# Properties predicted by machine learning (not simulated directly)

Ca₈InGa₂ (Cm) / ML-r²SCAN / R at λ = 633 nm: 58.3 %
C₂H₁₄F₄Gd₂O₂Cr (P1̄) / ML-r2SCAN+U+rVV10 / Curie-Weiss temperature θ_CW: -8 K
In₂Sn₂Bi (P4/mbm) / ML-r²SCAN / visible light transmittance of a 10 nm film: 11.8 %
Tl₂AgAlF₆ (Fm3̄m) / ML-r²SCAN / estimated spin-orbit-corrected direct band-gap energy: 3.40 eV
Np4VZnAsO16 (P-31c) / ML-r2SCAN+U shifted to the HSE06 gap / long-wavelength Δn: 0.088
YAgSe₂ (P2₁2₁2₁) / ML-r²SCAN / maximum shear piezoelectric response d_shear: 5.0 pC/N
Y7Cu3Te12 (Cmc21) / ML-r2SCAN+rVV10 and r2SCAN / thin-film piezo coefficient e31f (max.): 0.217 C m⁻²
BeMnF₄ (P2₁/c) / ML-r2SCAN+U / F_vib including zero-point energy at 50 K: 65.4 meV atom⁻¹
AgMg(110)/RuO₂(101) / ML-r2SCAN+rVV10 / interface distance d_int: 1.25 Å
cubic Li(100)/hexagonal AuSn(101̄0) stack / ML-r2SCAN+rVV10 / ΔΦ (Li relative to AuSn): -1.36 eV
La₄Ga₃ (I4̄3d) / ML-r2SCAN+rVV10 / λ × ρ_0: 31.6 ×10⁻¹⁶ Ω m²
SiAsSe3 (R-3), at 300 K / ML-r2SCAN+rVV10 / lattice thermal conductivity: 1.85 W/mK
Nd3MnGaS7 (P63) / ML-r²SCAN / c-axis hole mass m_h,c: 2.65 m0
Hf₂CoAs (P2₁/m) / ML-r²SCAN / lowest energy among non-FM spin configurations, referenced to FM: -9 meV per magnetic atom
Ba₂Ag₃InAs₄ (P4̄m2) / ML-r²SCAN / λ at the reflectance dip: 648 nm
Pd8Ga2Te (Imma) / ML-r²SCAN / R at λ = 633 nm: 59.4 %
Sc₄Co₇Ge₆ (Im3̄m) / ML-r²SCAN / lowest plasmon frequency: 18.0 eV
Co5PdAu2 (I4/mmm) / ML-r²SCAN / estimated band gap with SOC: 0.00 eV
Ti₄MnMgGa₂ (P4/mmm) / ML-r²SCAN / net magnetization: 0.001 Bohr magnetons per atom
amorphous Sb₄₂Te₅₄S₄ / ML-r2SCAN+rVV10 (remark: a learned potential made the glass) / average nearest-neighbor bond length: 2.875 Å
LaAg₂SbS₄ (I4̄2m) / ML-r²SCAN / net magnetization: 0.000 Bohr magnetons per atom
Nd₃Ru₂CoAg₃ (P6̄2m) / ML-r²SCAN / Young's modulus E: 80 GPa
MgZr₂ZnFe₂C₂ (Pm) / ML-r²SCAN / lowest plasmon frequency: 16.4 eV
Rh₂BiAl (Fm3̄m) / ML-r²SCAN / real part of the relative permittivity at 633 nm: 2.8
DyMnOSe (Cmc21) / ML-r2SCAN shifted to the HSE06 gap / threshold energy for direct absorption of 1 per micrometer: 2.28 eV
Li₂Pu₂AlAg₃Br₁₆ (P3̄1c) / ML-r2SCAN + SOC / spin-splitting parameter α of the valence band: 0.0000 eV Å
Cs₂MnBr₃Cl (Ama2) / ML-r2SCAN+U+rVV10 shifted to the HSE06 gap / constringence: 34.6
NbNi4Te2 (Pbam) / ML-r²SCAN / real part of the relative permittivity at 633 nm: 3.4
Co(0001)/SrF₂(111) / ML-r2SCAN+rVV10 / interface distance d_int: 2.33 Å
HfCe2O6 (P-3m1) / ML-r²SCAN / E_coh: 7.20 eV/atom
Nb₃In₄ (Ia3̄d) / ML-r²SCAN / R at λ = 650 nm: 51.4 %
BiIn2Te4I (Pnma) / ML-r2SCAN shifted to the HSE06 gap + SOC / n_c(589 nm): 4.06